Estimates, from a fitted model

# ML-estimated formation enthalpy [eV/at.]; ML-estimated melting temperature [K]
H2PdO2 | -0.84 829
ZnF3 | -2.06 741
Tm$_3$AuO$_6$ | -3.06 2137
Br$_4$Te | -0.39 451
NiAg3 | 0.13 1178
TaSb$_3$ | -0.22 1513
PrNi$_5$Ge$_2$ | -0.50 1453
As$_4$S | -0.07 607
HgRe$_3$Br$_8$Se$_7$ | -0.40 705
PdSi$_2$ | -0.33 1178
Pd$_7$Pt$_2$Rh$_2$ | 0.00 1686
Zn$_2$Sn$_3$I$_4$Cl$_6$ | -0.94 529
HfNi2O4 | -2.32 2276
Na$_3$NbBi$_2$O$_7$ | -1.97 1194
Ba$_2$SrF$_6$ | -4.19 1579
Cs$_4$GaCl$_6$ | -2.07 782
ZrCo$_5$ | -0.21 1708
Ca$_5$CrO$_8$ | -2.95 1874
C$_4$SBr$_2$O$_4$F$_2$ | -0.81 351
Sm4Bi9Cl3O18 | -2.11 1456
Mg$_2$B$_3$Br$_{13}$ | -1.00 378
Sr2Se3 | -1.78 1316
Sb3Mo4 | -0.09 1675
NiCN (R3m, no. 160) | 0.27 1143